Predictions of a model fitted to DFT for materials that may not exist (not calculations)

With ML-r2SCAN+rVV10, we obtain for a-Hf0.32Te0.09Se0.41S0.18 (remark: a learned potential made the glass) a density ρ of 7.53 g/cm^3.

Calculations on a-Ag0.1Sb0.56Te0.29S0.05 with ML-r2SCAN+rVV10 (remark: a learned potential made the glass) yield a density ρ of 6.20 g/cm^3.

With ML-r2SCAN+rVV10, we obtain for a-Si0.45La0.39Al0.16O1.725 (remark: a learned potential made the glass) a density ρ of 4.28 g/cm^3.

Calculations on amorphous strontium hafnium calcium oxynitride (Hf/(Sr+Hf+Ca) = 0.38, Ca/(Sr+Hf+Ca) = 0.1, N/(N+O) = 0.09) with ML-r2SCAN+rVV10 (remark: a learned potential made the glass) yield a density ρ of 6.10 g/cm^3.

Calculations on amorphous Ni85Hf12Zn3 oxide with ML-r2SCAN+rVV10 (remark: a learned potential made the glass) yield a density ρ of 6.60 g/cm^3.

With ML-r2SCAN+rVV10, we obtain for a-Pt0.58Te0.15Se0.27 (remark: a learned potential made the glass) a density ρ of 11.28 g/cm^3.

Calculations on amorphous Hf67Si17Cu16 oxide with ML-r2SCAN+rVV10 (remark: a learned potential made the glass) yield a density ρ of 7.85 g/cm^3.

Calculations on amorphous Fe0.61Ni0.23Bi0.12P0.04 alloy with ML-r2SCAN meta-GGA (remark: a learned potential made the glass) yield a density ρ of 8.64 g/cm^3.

Calculations on amorphous Nb0.72Zr0.28 alloy with ML-r2SCAN meta-GGA (remark: a learned potential made the glass) yield a density ρ of 7.68 g/cm^3.

With ML-r2SCAN+rVV10, we obtain for a-Ge0.2As0.27Se0.26S0.27 (remark: a learned potential made the glass) a density ρ of 3.79 g/cm^3.

With ML-r2SCAN+rVV10, we obtain for amorphous silicon calcium oxynitride (Ca/(Si+Ca) = 0.13, N/(N+O) = 0.31) (remark: a learned potential made the glass) a density ρ of 2.63 g/cm^3.

Calculations on a-Ti0.72N0.28 with ML-r2SCAN meta-GGA (remark: a learned potential made the glass) yield a density ρ of 4.73 g/cm^3.

With ML-r2SCAN+rVV10, we obtain for a-Hf0.49La0.39Ti0.12O1.805 (remark: a learned potential made the glass) a density ρ of 7.48 g/cm^3.

With ML-r2SCAN meta-GGA, we obtain for amorphous Co0.56W0.44 alloy (remark: a learned potential made the glass) a density ρ of 14.64 g/cm^3.

With ML-r2SCAN+rVV10, we obtain for a-Ge0.19Te0.17Se0.59S0.05 (remark: a learned potential made the glass) a density ρ of 4.39 g/cm^3.

Calculations on a-In0.59Se0.41 with ML-r2SCAN+rVV10 (remark: a learned potential made the glass) yield a density ρ of 5.98 g/cm^3.

Calculations on a-Sn0.14Ge0.37As0.1Te0.39 with ML-r2SCAN+rVV10 (remark: a learned potential made the glass) yield a density ρ of 5.63 g/cm^3.

Calculations on amorphous Sn58Si29Ca13 oxide with ML-r2SCAN+rVV10 (remark: a learned potential made the glass) yield a density ρ of 4.90 g/cm^3.

Calculations on amorphous lanthanum hafnium oxynitride (Hf/(La+Hf) = 0.11, N/(N+O) = 0.31) with ML-r2SCAN+rVV10 (remark: a learned potential made the glass) yield a density ρ of 6.46 g/cm^3.

Calculations on a-Si0.38Te0.34Ge0.28O2 with ML-r2SCAN+rVV10 (remark: a learned potential made the glass) yield a density ρ of 3.96 g/cm^3.

With ML-r2SCAN+rVV10, we obtain for amorphous Si51P26Sr23 oxide (remark: a learned potential made the glass) a density ρ of 2.89 g/cm^3.

With ML-r2SCAN+rVV10, we obtain for a-Nb0.46Ga0.45Ge0.09O2.005 (remark: a learned potential made the glass) a density ρ of 4.54 g/cm^3.

Calculations on a-Nb0.73Mg0.14Al0.13O2.16 with ML-r2SCAN+rVV10 (remark: a learned potential made the glass) yield a density ρ of 4.20 g/cm^3.

With ML-r2SCAN+rVV10, we obtain for a-Hf0.06Ge0.02Te0.12Se0.8 (remark: a learned potential made the glass) a density ρ of 4.70 g/cm^3.

Calculations on a-Hf0.83Y0.17O1.92 with ML-r2SCAN+rVV10 (remark: a learned potential made the glass) yield a density ρ of 8.83 g/cm^3.

Calculations on a-Sn0.13Ge0.13Te0.59S0.15 with ML-r2SCAN+rVV10 (remark: a learned potential made the glass) yield a density ρ of 5.29 g/cm^3.

With ML-r2SCAN+rVV10, we obtain for amorphous W27Ge27Te46 (remark: a learned potential made the glass) a density ρ of 7.66 g/cm^3.

Calculations on a-Al0.52B0.43Si0.05O1.525 with ML-r2SCAN+rVV10 (remark: a learned potential made the glass) yield a density ρ of 2.57 g/cm^3.

Calculations on amorphous Ti0.57Hf0.28Nb0.11Al0.04 alloy with ML-r2SCAN meta-GGA (remark: a learned potential made the glass) yield a density ρ of 7.90 g/cm^3.

Calculations on a-Zn0.91Ge0.09O1.09 with ML-r2SCAN+rVV10 (remark: a learned potential made the glass) yield a density ρ of 5.40 g/cm^3.

With ML-r2SCAN+rVV10, we obtain for a-Sn0.75In0.11Ga0.1Zn0.04O1.855 (remark: a learned potential made the glass) a density ρ of 6.50 g/cm^3.

Calculations on amorphous Fe70Al30 oxynitride with 49% N with ML-r2SCAN+rVV10 (remark: a learned potential made the glass) yield a density ρ of 4.59 g/cm^3.